Surrogate-model predictions

Crystal; Functional; Remark; Work of separation [J/m²]
C2/m NbSb2(20-1) on P4/mmm TiAl(001); ML-estimated r²SCAN+rVV10; -; 3.47
P-6m2 WC(11-20) on Fm-3m NaI(100); ML-estimated r²SCAN+rVV10; this method failed a lab check: work of separation; 0.62
P63/mmc MoS2(0001) on I4/mmm SnF4(001); ML-estimated r²SCAN+rVV10; -; 0.2
P4/mmm PdHg(101) on Fm-3m NiO(100); ML-estimated r²SCAN+rVV10; this method failed a lab check: work of separation; 1.08
Pbam Bi2Al4O9(100) on F-43m ErAuSn(110); ML-estimated r²SCAN+rVV10; -; 1.33
P4/mmm TiAl(110) on Fm-3m GeTe(110); ML-estimated r²SCAN+rVV10; this method failed a lab check: work of separation; 1.86
P63/mmc Ti(0001) on I-42m Cu2CdGeTe4(001); ML-estimated r²SCAN+rVV10; this method failed a lab check: work of separation; 2.7
Im-3m Cs(100) on P63/mmc Pr(0001); ML-estimated r²SCAN+rVV10; -; 0.43